Rough figures, taken from calculations and perturbed at random

crystal & space group & system & functional & remark & result \\
\hline
α-Al$_{2}$O$_{3}$ & - & H interstitial defect neighboring a F dopant on an O site & approximate DFT-HSE06 & - & transition level above valence band (+2/0) 5.02 eV \\
molybdenite (MoS$_{2}$) & P6$_{3}$/mmc, hexagonal & Mo monovacancy neighboring an O dopant on a S site & approximate DFT-HSE06 & - & binding energy (positive if they attract) (O_S(0) + v_Mo(0) → O_S–v_Mo(0)) 0.84 eV \\
cubic GaP & - & Te dopant on a P site neighboring an O dopant on a P site & approximate DFT-HSE06 & the host may rearrange around O_P–Te_P(0) & binding energy (positive if they attract) (between neutral defects) 1.71 eV \\
monoclinic ZrO$_{2}$ & P2$_{1}$/c, monoclinic & Nb dopant on a Zr site neighboring a Hf dopant on a Zr site & approximate DFT-HSE06 & - & transition level above valence band (+1/0) 3.48 eV \\
diamond-cubic Ge & - & substitutional In atom neighboring a substitutional C atom & approximate DFT-HSE06 & - & binding energy (positive if they attract) (between neutral defects) 0.58 eV \\
monoclinic HfO$_{2}$ & - & Y dopant on a Hf site neighboring a F dopant on an O site & approximate DFT-HSE06 & the host may rearrange around Y_Hf(+1) & binding energy (positive if they attract) (Fermi level at the host's own trapped hole's level) -0.15 eV \\
cuprite (Cu$_{2}$O) & - & Mg dopant on a Cu site neighboring a Mg dopant on a Cu site & approximate DFT-HSE06 & - & binding energy (positive if they attract) (Mg_Cu(+1) + Mg_Cu(+1) → Mg_Cu–Mg_Cu(+2)) 0.25 eV \\
rutile TiO$_{2}$ & - & vanadium hopping between interstitial positions, +5 charge state & approximate DFT-r2SCAN & In r2SCAN a form with the displaced host atom further from the guest, or the host further rearranged, lies up to 0.3 eV below the lowest compact form & migration barrier (along [0 0 1]) 0.67 eV \\
α-GaN & - & Ga monovacancy neighboring a Zn dopant on a Ga site & approximate DFT-HSE06 & Zn_Ga–v_Ga can rearrange into a lower defect & transition level above valence band (-2/-3) 2.48 eV \\
wurtzite ZnO & P63mc & S on O's site next to Si on Zn's site & approximate DFT-HSE06 & - & binding energy (positive if they attract) (S_O(0) + Si_Zn(+2) → S_O–Si_Zn(+2)) -0.75 eV \\
4H-SiC & - & Ga dopant on a Si site neighboring a Cl dopant on a C site & approximate DFT-HSE06 & - & binding energy (positive if they attract) (Cl_C(+3) + Ga_Si(-1) → Cl_C–Ga_Si(+2)) 1.9 eV \\
cubic Y$_{2}$O$_{3}$ & - & O self-interstitial neighboring a Hf dopant on an Y site & approximate DFT-HSE06 & - & binding energy (positive if they attract) (Hf_Y(+1) + O_i(+1) → Hf_Y–O_i(+2)) -0.14 eV \\
diamond cubic Si & Fd-3m, cubic & Si self-interstitial neighboring a substitutional P atom & approximate DFT-HSE06 & P_Si–Si_i(+1) has rearranged away from the named sites; P_Si–Si_i(0) has rearranged away from the named sites & transition level below conduction band (+1/0) 0.71 eV \\
w-AlN & - & H interstitial defect neighboring a C dopant on a N site & approximate DFT-HSE06 & - & transition level above valence band (0/-2) 4.25 eV \\
h-BN & P63/mmc & Al on B's site next to B on N's site & approximate DFT-HSE06 & Al_B–B_N(+4) may not be converged; Al_B–B_N(+3) may not be converged & transition level below conduction band (+4/+3) 5.92 eV \\
tetragonal GeO$_{2}$ & - & O monovacancy neighboring an As dopant on a Ge site & approximate DFT-HSE06 & - & binding energy (positive if they attract) (As_Ge(+1) + v_O(0) → As_Ge–v_O(+1)) 1.37 eV \\
rock salt MgO & - & Mg-vacancy-assisted migration of Mg-site Ca, -2 charge state & approximate DFT-HSE06 & - & migration barrier (in all three dimensions) 2.57 eV \\
zircon-type HfSiO$_{4}$ & - & Y dopant on a Hf site neighboring a Ti dopant on a Hf site & approximate DFT-HSE06 & - & transition level above valence band (-1/-2) 4.2 eV \\
cubic BAs & F-43m, cubic & H interstitial defect & approximate DFT-HSE06 & - & transition level above valence band (0/-1) 0.74 eV \\
rhombohedral AlLaO$_{3}$ & - & C hopping between interstitial positions, +4 charge state & approximate DFT-HSE06 & - & migration barrier (within the (0 0 1) plane) 2.47 eV \\
zinc blende InP & F-43m, cubic & P monovacancy neighboring a Si dopant on an In site & approximate DFT-HSE06 & - & binding energy (positive if they attract) (Si_In(+1) + v_P(0) → Si_In–v_P(+1)) 0.05 eV \\
2H-WS$_{2}$ & - & Nb dopant on a W site neighboring a N dopant on a S site & approximate DFT-HSE06 & - & binding energy (positive if they attract) (N_S(-1) + Nb_W(-1) → N_S–Nb_W(-2)) -0.55 eV \\
β-Si$_{3}$N$_{4}$ & - & N monovacancy neighboring a Ge dopant on a Si site & approximate DFT-HSE06 & - & binding energy (positive if they attract) (Ge_Si(0) + v_N(-1) → Ge_Si–v_N(-1)) 0.83 eV \\
2H-WSe$_{2}$ & P6$_{3}$/mmc, hexagonal & P dopant on a Se site neighboring a P dopant on a Se site & approximate DFT-HSE06 & P_Se–P_Se(0) has its parts in two layers & binding energy (positive if they attract) (P_Se(0) + P_Se(0) → P_Se–P_Se(0)) -0.02 eV \\
garnet Al$_{5}$Y$_{3}$O$_{12}$ & - & Au hopping between interstitial positions, +1 charge state & approximate DFT-r2SCAN & - & migration barrier (in all three dimensions) 0.93 eV \\
zinc-blende SiGe & F-43m & As on Si's site next to a vacancy of Si, an ordered alloy & approximate DFT-HSE06 & As_Si–v_Si(-1) can rearrange into a lower defect; As_Si–v_Si(-2) can rearrange into a lower defect & transition level above valence band (-1/-2) 0.62 eV \\
ordered Hf$_{0.5}$Zr$_{0.5}$O$_{2}$ & Pc, monoclinic & H interstitial defect neighboring a La dopant on a Hf site, long-range-ordered alloy & approximate DFT-HSE06 & - & transition level above valence band (0/-2) 4.02 eV \\